A fitted model's guesses for possibly hypothetical materials:

When amorphous W62Zn27Y11 is calculated with ML-r²SCAN (remark: a learned potential made the glass), the dens. is 13.73 g/cm³.
When CaSe(100) (Fm-3m) on a LuVO4(110) (I4_1/amd) substrate is calculated with ML-r²SCAN+rVV10 with HSE06 band edges, the barrier height for holes going from CaSe to LuVO4 is 3.64 eV.